the (10-10) Zr6HfAu2 surface (P-62m) was studied in ML-r2SCAN, where its workfunction equals 3.75 eV.
Within ML-HSE06 on a learned potential's paths, Y diffusion via vacancies in YMgInS4 (Imma) (ion charge: 1, path: the easiest) is found to have a migration energy of 1.26 eV.
Within ML-r²SCAN with HSE06 band edges, H in an interstitial position (H_i) in TlCd(NO2)3 (R3) (remark: further charges may be stable) is found to have an E(0/−) - E_VBM of 2.51 eV.
ScHgS3 (Cc) was studied in ML-HSE06, where its optical permittivity ε_opt equals 6.67.
the (011) BaCaO2 surface (Pnma) was studied in an ML model of the study of adsorption in HSE06 (starting from r²SCAN's structures), where its adsorption energy E_ads of F at the HSE06 level equals -0.03 eV.
Within an ML model of a dielectric-dependent hybrid + SOC, the CaHfO3/NaSbO3 interface on a (001) K0.5Na0.5TaO3 substrate (remark: this method failed a lab check) is found to have a valence band offset ΔE_v (positive if lower in NaSbO3) of 0.38 eV.
the AlGaAs (Al fraction 0.0625)/ZnMgSe (Zn fraction 0.875) interface on a (001) GaAs substrate was studied in ML-HSE06 + SOC (remark: this method failed a lab check), where its valence band offset ΔE_v (positive if lower in Zn0.875Mg0.125Se) equals 0.99 eV.
Ag2ScGaS4 (I-4) was studied in ML-r²SCAN, quasi-harmonic to first order, where its r2SCAN-calculated average linear thermal expansivity at T = 300 K equals 4.8 ppm/°C.
Within ML-r2SCAN, Na8V2CrP6 (Cmcm) is found to have an estimated energy band gap of 0.00 eV.
Li on Mg's site in Cu2MgSiTe4 (I-42m) (in the growth that favours it most) was studied in ML-r²SCAN+rVV10 with HSE06 band edges (remark: further charges may be stable), where its ΔH_f (E_F = E_VBM + E_g/2) equals -0.22 eV.
Within ML-r²SCAN with HSE06 band edges, Sn replacing Bi (SnBi) in Bi14Mo5O36 (C2) (in the growth limit that most favours this defect) (remark: further charges may be stable) is found to have a ΔH_f (E_F = E_VBM + E_g/2) of 1.21 eV.
Within ML-r²SCAN+rVV10, Po4Te3S (Pmn21) is found to have a ΔH_f of 0.02 eV per atom.